These calculated values have been blurred a little, so none is exact.

For Sr_Hf–C_O in monoclinic HfO2 (remark: the host may rearrange around Sr_Hf(0)), approximate HSE06 gives the association energy (positive means attraction) for neutral defects as about 5.3 eV.
The approximate HSE06 value of the association energy (positive means attraction) for neutral defects for V_Si–P_Si in 3C-SiC (remark: P_Si–v_Si can rearrange into a lower defect; v_Si can rearrange into a lower defect) is about 1.6 eV.
We report the approximate HSE06 association energy (positive means attraction) for neutral defects for F_i–Mo_In in bixbyite In2O3 (remark: F_i can rearrange into a lower defect) as about 1.76 eV.
In the approximate HSE06 description of N_O–As_Ge in rutile GeO2, the association energy (positive means attraction) for neutral defects is 2.1 eV.
Result for C_N–C_B in h-BN (P63/mmc, No. 194), approximate HSE06 level, association energy (positive means attraction) for neutral defects: 3.72 eV.
For reference, the approximate HSE06 association energy (positive means attraction) for neutral defects for Sr on La's site next to a vacancy of La in hexagonal La2O3 (P-3m1) (remark: the host may rearrange around Sr_La–v_La(0); the host may rearrange around v_La(0)) is about 1.64 eV.
Based on approximate HSE06, the association energy (positive means attraction) for neutral defects for H_i–Sn_Si in α-quartz SiO2 (P3221, No. 154) is estimated at about 1.82 eV.
We consider Ca_Hf–C_O in monoclinic HfO2 (remark: the host may rearrange around Ca_Hf(0)), for which the approximate HSE06 association energy (positive means attraction) for neutral defects is about 5.26 eV.
